In place of calculations or measurements, all entries below give a machine-learned model's estimate of what the named method would yield. Some random noise has been added.

Modelling one P atom in place of a host Si atom at the interface between Sc5Sn3 and Si(001) (remark: an idealized interface) with ML-r2SCAN, one finds that the dopant segregation energy (positive if the dopant prefers the semiconductor interior to every interface site) is -1.93 eV.
In ML-r2SCAN, the bulk-to-interface segregation energy associated with Ga on a host lattice site at the boundary between SiGe(001) and a film of CaGe (remark: an idealized interface) is about -0.7 eV.
We consider the S_i defect at the buried interface of ZrGe-covered Ge(111) (remark: an idealized interface), for which the ML-r2SCAN best-site segregation energy is about -1.1 eV.
For interstitial Ta at the plane of contact between Mo and SiGe(001) (remark: an idealized interface), we find the ML-r2SCAN interface segregation energy (referenced to the dopant inside the semiconductor, negative if the best interface site attracts it) to be -2.6 eV.
With exchange and correlation described by ML-r2SCAN, the dopant segregation energy for Ta at an interstitial site at an interface site in the PdCoO2/Si(111) stack (remark: an idealized interface) is about -1.9 eV.
In the ML-r2SCAN description of a single Ag interstitial at the junction of amorphous HfSiO4 and Si(001) (remark: an idealized interface; a learned potential made the glass), the dopant segregation energy (positive if the dopant prefers the semiconductor interior to every interface site) is -1.19 eV.
The ML-r2SCAN value of the segregation energy per dopant atom for the Ni interstitial at the amorphous Hf2La2O7/Si(001) interface (remark: an idealized interface; a learned potential made the glass) is 0.3 eV.
Our ML-r2SCAN estimate of the best-site segregation energy for a single S atom replacing Si at an interface site in the WSi2/SiGe(110) stack (remark: an idealized interface) is -2.24 eV.
We report the ML-r2SCAN segregation energy (minimum dopant energy over interface sites minus its energy within the semiconductor) for the GdSi2/Si(110) interface with interstitial vanadium (remark: an idealized interface) as about -2.45 eV.
In this work, the segregation energy for substitutional B at the plane of contact between Ni2Si (Co2Si type) and SiGe(001) (remark: an idealized interface) at the ML-r2SCAN level is -0.41 eV.
Question: For Pt at an interstitial site at the Si(110) face beneath a layer of YC2 (remark: an idealized interface), what is the best-site segregation energy (interface minus semiconductor interior) in ML-r2SCAN? Answer: -2.9 eV.
Going by ML-r2SCAN, the segregation energy (negative when the best interface site is more stable than a site inside the semiconductor) for an extra S atom between lattice sites at the interface that Si(110) forms with YRh5 (remark: an idealized interface) should be -2.6 eV.
ML-r2SCAN predicts the best-site segregation energy for substitutional Sn sitting between the CoSi2 (fluorite type) film and the SiGe(001) surface (remark: an idealized interface) to be 0.0 eV.
With the ML-r2SCAN functional, the bulk-to-interface segregation energy for an interface between amorphous HfO2 and Si(001) containing N on the Si sublattice (remark: an idealized interface; a learned potential made the glass) works out to about -1.3 eV.
